ML estimates for known or invented materials

the Ca-Ag-Al compound Ca3Ag2Al3 (Cmcm) was studied in ML-r²SCAN, where its width of the hyperbolic frequency range equals 0.000 eV.
the Ba-Pt-Al-In compound Ba2PtAlIn4 (Amm2) was studied in ML-r²SCAN, where its width of the hyperbolic frequency range equals 0.000 eV.
the Ir-Sn compound IrSn4 (Ccce) was studied in ML-r²SCAN, where its width of the hyperbolic frequency range equals 0.000 eV.
Within ML-r²SCAN, Mg3Ag2Bi (P4/mmm) is found to have a width of the hyperbolic frequency range of 0.000 eV.
Within ML-r²SCAN, the Ca-Au-In compound Ca6AuIn2 (P4_2/mnm) is found to have a width of the hyperbolic frequency range of 0.000 eV.
BaPd2Sn (Pnma) was studied in ML-r²SCAN, where its width of the hyperbolic frequency range equals 0.000 eV.
Within ML-r²SCAN, the V-Mo compound V3Mo2 (I4/mmm) is found to have a width of the hyperbolic frequency range of 0.000 eV.
the Hf-Sc-Ta-Mn compound Hf6Sc2TaMn9 (Cm) was studied in ML-r²SCAN, where its width of the hyperbolic frequency range equals 0.000 eV.
Within ML-r²SCAN, the Mg-Sc-Au compound MgScAu6 (P-6m2) is found to have a width of the hyperbolic frequency range of 0.000 eV.
the Sr-La-Mg compound Sr2La3Mg (Cmmm) was studied in ML-r²SCAN, where its width of the hyperbolic frequency range equals 0.000 eV.
the Hf-Zn-Ga-Ir compound Hf9Zn4Ga3Ir8 (R-3m) was studied in ML-r²SCAN, where its width of the hyperbolic frequency range equals 0.000 eV.
tin scandium selenide (SnSc4Se8) (R-3m) was studied in ML-r²SCAN+rVV10, where its width of the hyperbolic frequency range equals 0.000 eV.
Within ML-r²SCAN, the Ta-Re compound Ta5Re3 (C2/m) is found to have a width of the hyperbolic frequency range of 0.000 eV.
Within ML-r²SCAN, the Pd-Cu-Pt compound Pd6Cu3Pt2 (R-3m) is found to have a width of the hyperbolic frequency range of 0.000 eV.
Within ML-r²SCAN, strontium gold tin nitride (Sr2AuSnN) (P2_1/m) is found to have a width of the hyperbolic frequency range of 0.662 eV.
Ca2GaBi6 (C2/m) was studied in ML-r²SCAN+rVV10, where its width of the hyperbolic frequency range equals 0.000 eV.
Within ML-r²SCAN+rVV10, strontium lanthanum antimonide (SrLa3Sb4) (Cmmm) is found to have a width of the hyperbolic frequency range of 0.000 eV.
Within ML-r²SCAN, strontium zinc silicide (SrZn4Si2) (Cmmm) is found to have a width of the hyperbolic frequency range of 0.000 eV.
Within ML-r²SCAN, Pd6SnSbBi (P4/nmm) is found to have a width of the hyperbolic frequency range of 0.000 eV.
Within ML-r²SCAN, Sc2AlGa (P4/mmm) is found to have a width of the hyperbolic frequency range of 0.000 eV.
the In-Mg-Ag-Sn compound InMgAg2Sn2 (P-3m1) was studied in ML-r²SCAN, where its width of the hyperbolic frequency range equals 0.000 eV.
Within ML-r²SCAN, the Pt-Mg-Au compound PtMgAu4 (Cmmm) is found to have a width of the hyperbolic frequency range of 0.000 eV.
Within ML-r²SCAN, the Au-Al compound Au5Al (Cmmm) is found to have a width of the hyperbolic frequency range of 0.000 eV.
barium gold indium silicide (BaAuIn2Si) (I4mm) was studied in ML-r²SCAN, where its width of the hyperbolic frequency range equals 0.001 eV.
As4Ga2O (I4/mmm) was studied in ML-r²SCAN, where its width of the hyperbolic frequency range equals 0.012 eV.
Ti3In4Al2 (C2/m) was studied in ML-r²SCAN, where its width of the hyperbolic frequency range equals 0.000 eV.
Within ML-r²SCAN, the Ca-Y-Mg-Ga compound Ca2Y2MgGa (R3m) is found to have a width of the hyperbolic frequency range of 0.000 eV.
Within ML-r²SCAN, magnesium manganese nitride (MgMnN2) (I-42d) is found to have a width of the hyperbolic frequency range of 0.002 eV.
Within ML-r²SCAN, the Ba-Ni-Pt-Al compound Ba2NiPtAl4 (Amm2) is found to have a width of the hyperbolic frequency range of 0.000 eV.
Within ML-r²SCAN, Y4Ag2GaSi (R-3m) is found to have a width of the hyperbolic frequency range of 0.000 eV.
Within ML-r²SCAN, molybdenum arsenide (MoAs) (P-6m2) is found to have a width of the hyperbolic frequency range of 0.000 eV.
La2Sc3AlSi4 (P-4m2) was studied in ML-r²SCAN, where its width of the hyperbolic frequency range equals 0.000 eV.